Formula	Symmetry	Functional	RPBE adsorption energy of OH [eV]
Co₄Rh (121) surface	#87	ML-RPBE	-0.07